Values estimated by a neural network for real and hypothetical materials (not simulated directly).

Formula, Symmetry, Theory, Largest shear thickness coupling k2 [%]
In2Te2S, "Imm2, #44", ML-r2SCAN+rVV10 and r2SCAN, 5.2
Co4Be3Si3O12Se, "P-43n, #218", ML-r2SCAN+U and HSE06, 0.3
Mg16TeSe12S3, "Cc, #9", ML-DFT-r2SCAN, 3.8
Sn3SiO5, "P21, #4", ML-DFT-r2SCAN, 3.5
ordered Mg0.5Zn0.5S, "R3m, #160", ML-r2SCAN+rVV10 and r2SCAN, 2.5
BiLiBa7Sb4, "Cm, #8", ML-r2SCAN+rVV10 and r2SCAN, 0.6
Cr4AlKS8, "F-43m, #216", ML-r2SCAN and PBEsol+U, 0.3
ordered Mg0.5Cd0.5Te, "P-4m2, #115", ML-r2SCAN+rVV10 and r2SCAN, 1.1